Surrogate-model predictions.

formula & functional & remark & hole barrier from the first layer into the second [eV] \\
\hline
SrTi0.5Hf0.5O3/LaSc0.75Ga0.25O3 heterojunction, pseudomorphic on BaTiO3(001) & an ML model of a dielectric-dependent hybrid + spin-orbit coupling & this method failed a lab check & -0.16 \\
BaTiO3/Ba0.5Ca0.5TiO3 on SrTiO3(001) & an ML model of a dielectric-dependent hybrid + spin-orbit coupling & this method failed a lab check & 0.16 \\
β-Ga1.25Al0.75O3/β-Ga0.5Al1.5O3 heterojunction, pseudomorphic on β-Ga2O3(010) & an ML model of a dielectric-dependent hybrid + spin-orbit coupling & this method failed a lab check & 0.15 \\
YScO3/NaNbO3 heterojunction, pseudomorphic on KTaO3(001) & an ML model of a dielectric-dependent hybrid + spin-orbit coupling & this method failed a lab check & -0.14 \\
β-Al0.5In0.25Ga1.25O3/β-AlGa0.75In0.25O3 heterojunction, pseudomorphic on β-Al0.75In0.5Ga0.75O3(010) & an ML model of a dielectric-dependent hybrid + spin-orbit coupling & this method failed a lab check & 0.18 \\
β-In0.5Al0.5GaO3/β-In0.5Al1.5O3 heterojunction, pseudomorphic on β-Al1.25In0.5Ga0.25O3(−201) & an ML model of a dielectric-dependent hybrid + spin-orbit coupling & this method failed a lab check & 0.49 \\
β-Al0.5In0.5GaO3/β-Al0.25In0.5Ga1.25O3 on β-Ga2O3(010) & an ML model of a dielectric-dependent hybrid + spin-orbit coupling & this method failed a lab check & 0.07 \\
Ba0.5Pb0.5Hf0.75Ge0.25O3/PbSnO3 heterojunction, pseudomorphic on KNbO3(001) & an ML model of a dielectric-dependent hybrid + spin-orbit coupling & this method failed a lab check & 0.05 \\
BiGaO3/Sr0.5Ba0.5TiO3 heterojunction, pseudomorphic on Ba0.5Sr0.5TiO3(001) & an ML model of a dielectric-dependent hybrid + spin-orbit coupling & this method failed a lab check & 0.60 \\
BaTi0.5Ge0.5O3/KTaO3 on KNbO3(001) & an ML model of a dielectric-dependent hybrid + spin-orbit coupling & this method failed a lab check & 0.30 \\
β-Al0.75Ga1.25O3/β-Al1.5Ga0.5O3 on β-Al1.5In0.5O3(010) & an ML model of a dielectric-dependent hybrid + spin-orbit coupling & this method failed a lab check & 0.18 \\
β-Ga1.5In0.5O3/β-Al0.75In0.5Ga0.75O3 heterojunction, pseudomorphic on β-AlGaO3(010) & an ML model of a dielectric-dependent hybrid + spin-orbit coupling & this method failed a lab check & 0.00 \\
β-Ga1.5Al0.5O3/β-In0.5Al0.5GaO3 heterojunction, pseudomorphic on β-Al0.75In0.5Ga0.75O3(−201) & an ML model of a dielectric-dependent hybrid + spin-orbit coupling & this method failed a lab check & -0.29 \\
β-In0.25Al0.75GaO3/β-Ga1.5Al0.5O3 heterojunction, pseudomorphic on β-Ga2O3(010) & an ML model of a dielectric-dependent hybrid + spin-orbit coupling & this method failed a lab check & -0.06 \\
K0.5Na0.5TaO3/PbTiO3 on LaInO3(001) & an ML model of a dielectric-dependent hybrid + spin-orbit coupling & this method failed a lab check & -0.93 \\
YScO3/LaLu0.75Sc0.25O3 heterojunction, pseudomorphic on BiSc0.75In0.25O3(001) & an ML model of a dielectric-dependent hybrid + spin-orbit coupling & this method failed a lab check & -0.27 \\